Q: What does ML-HSE06 with spin–orbit coupling give for the junction between Ga₀.₅₆₂₅In₀.₄₃₇₅P and Ge₀.₈₁₂₅Si₀.₁₈₇₅, (110) orientation, at the in-plane lattice constant of Ge (remark: this method failed a lab check)?
A: The valence band step from Si₀.₁₈₇₅Ge₀.₈₁₂₅ to In₀.₄₃₇₅Ga₀.₅₆₂₅P is -0.9 eV.

Task: estimate the ML-HSE06 with spin–orbit coupling result for the junction between Zn₀.₄₃₇₅Hg₀.₅₆₂₅S and Hg₀.₄₃₇₅Zn₀.₅₆₂₅S₀.₈₇₅Se₀.₀₆₂₅Te₀.₀₆₂₅, (001) orientation, at the in-plane lattice constant of In₀.₂₅Al₀.₇₅As (remark: this method failed a lab check).
Answer: valence band step from Hg₀.₄₃₇₅Zn₀.₅₆₂₅S₀.₈₇₅Se₀.₀₆₂₅Te₀.₀₆₂₅ to Hg₀.₅₆₂₅Zn₀.₄₃₇₅S -0.1 eV

Task: estimate the ML-HSE06 with spin–orbit coupling result for the junction between Al₀.₃₁₂₅Ga₀.₆₈₇₅As₀.₁₂₅P₀.₈₇₅ and Ga₀.₈₇₅In₀.₁₂₅P, (001) orientation, at the in-plane lattice constant of AlAs₀.₉₃₇₅P₀.₀₆₂₅ (remark: this method failed a lab check).
Answer: valence band step from In₀.₁₂₅Ga₀.₈₇₅P to Al₀.₃₁₂₅Ga₀.₆₈₇₅As₀.₁₂₅P₀.₈₇₅ -0.1 eV

Task: estimate the ML-HSE06 with spin–orbit coupling result for GaAs/In0.8125Al0.1875P on Ge(001) (remark: this method failed a lab check).
Answer: valence band step from In₀.₈₁₂₅Al₀.₁₈₇₅P to GaAs 0.5 eV

Q: What does ML-HSE06 with spin–orbit coupling give for the junction between Al₀.₇₅Ga₀.₂₅P₀.₆₂₅Sb₀.₃₇₅ and AlP₀.₉₃₇₅As₀.₀₆₂₅, (001) orientation, at the in-plane lattice constant of InP (remark: this method failed a lab check)?
A: The valence band step from AlAs₀.₀₆₂₅P₀.₉₃₇₅ to Al₀.₇₅Ga₀.₂₅P₀.₆₂₅Sb₀.₃₇₅ is 0.6 eV.

Task: estimate the ML-HSE06 with spin–orbit coupling result for the junction between GaAs and Ga₀.₈₁₂₅Al₀.₁₈₇₅As, (001) orientation, at the in-plane lattice constant of In₀.₁₂₅Ga₀.₈₇₅As (remark: this method failed a lab check).
Answer: valence band step from Al₀.₁₈₇₅Ga₀.₈₁₂₅As to GaAs 0.1 eV

Q: What does ML-HSE06 with spin–orbit coupling give for the junction between Si₀.₃₄₃₇₅Ge₀.₅₆₂₅Sn₀.₀₉₃₇₅ and Ge₀.₂₅Si₀.₇₅, (001) orientation, at the in-plane lattice constant of Ge (remark: this method failed a lab check)?
A: The valence band step from Si₀.₇₅Ge₀.₂₅ to Si₀.₃₄₃₇₅Ge₀.₅₆₂₅Sn₀.₀₉₃₇₅ is 0.3 eV.

Task: estimate the ML-HSE06 with spin–orbit coupling result for the junction between In₀.₁₈₇₅Al₀.₃₇₅Ga₀.₄₃₇₅N and Mg₀.₁₈₇₅Cd₀.₁₂₅Zn₀.₆₈₇₅O, (10−10) orientation, at the in-plane lattice constant of GaN (remark: this method failed a lab check).
Answer: valence band step from Mg₀.₁₈₇₅Cd₀.₁₂₅Zn₀.₆₈₇₅O to In₀.₁₈₇₅Al₀.₃₇₅Ga₀.₄₃₇₅N 0.0 eV

Task: estimate the ML-HSE06 with spin–orbit coupling result for the junction between AlSb₀.₃₁₂₅As₀.₆₈₇₅ and In₀.₅Al₀.₂₅Ga₀.₂₅P, (001) orientation, at the in-plane lattice constant of GaAs (remark: this method failed a lab check).
Answer: valence band step from In₀.₅Al₀.₂₅Ga₀.₂₅P to AlAs₀.₆₈₇₅Sb₀.₃₁₂₅ 0.7 eV

Q: What does ML-HSE06 with spin–orbit coupling give for In0.75Al0.25As/Al0.875Ga0.125Sb on GaSb(110) (remark: this method failed a lab check)?
A: The valence band step from Al₀.₈₇₅Ga₀.₁₂₅Sb to In₀.₇₅Al₀.₂₅As is -0.4 eV.

Q: What does ML-HSE06 with spin–orbit coupling give for In0.9375Al0.0625As0.9375Sb0.0625/Cd0.8125Mg0.1875Se on InP(001) (remark: this method failed a lab check)?
A: The valence band step from Cd₀.₈₁₂₅Mg₀.₁₈₇₅Se to In₀.₉₃₇₅Al₀.₀₆₂₅As₀.₉₃₇₅Sb₀.₀₆₂₅ is 1.1 eV.

Task: estimate the ML-HSE06 with spin–orbit coupling result for the junction between Si and Ge₀.₂₅Si₀.₇₅, (110) orientation, at the in-plane lattice constant of Ge (remark: this method failed a lab check).
Answer: valence band step from Si₀.₇₅Ge₀.₂₅ to Si -0.1 eV

Q: What does ML-HSE06 with spin–orbit coupling give for In0.0625Ga0.9375Sb/In0.8125Al0.1875As0.125P0.875 on In0.25Al0.75Sb(001) (remark: this method failed a lab check)?
A: The valence band step from In₀.₈₁₂₅Al₀.₁₈₇₅As₀.₁₂₅P₀.₈₇₅ to In₀.₀₆₂₅Ga₀.₉₃₇₅Sb is 0.7 eV.

Q: What does ML-HSE06 with spin–orbit coupling give for the junction between In₀.₁₂₅Al₀.₈₇₅As₀.₁₂₅P₀.₈₇₅ and In₀.₆₈₇₅Al₀.₁₂₅Ga₀.₁₈₇₅As, (001) orientation, at the in-plane lattice constant of GaAs (remark: this method failed a lab check)?
A: The valence band step from In₀.₆₈₇₅Al₀.₁₂₅Ga₀.₁₈₇₅As to In₀.₁₂₅Al₀.₈₇₅As₀.₁₂₅P₀.₈₇₅ is -0.9 eV.

Task: estimate the ML-HSE06 with spin–orbit coupling result for the junction between Ga₀.₇₅In₀.₂₅As and Ga₀.₈₁₂₅In₀.₁₈₇₅As, (001) orientation, at the in-plane lattice constant of InP (remark: this method failed a lab check).
Answer: valence band step from In₀.₁₈₇₅Ga₀.₈₁₂₅As to In₀.₂₅Ga₀.₇₅As 0.0 eV

Q: What does ML-HSE06 with spin–orbit coupling give for the junction between Ga₀.₆₂₅Al₀.₃₇₅Sb and GaSb, (110) orientation, at the in-plane lattice constant of In₀.₈₇₅Ga₀.₁₂₅As (remark: this method failed a lab check)?
A: The valence band step from GaSb to Al₀.₃₇₅Ga₀.₆₂₅Sb is -0.2 eV.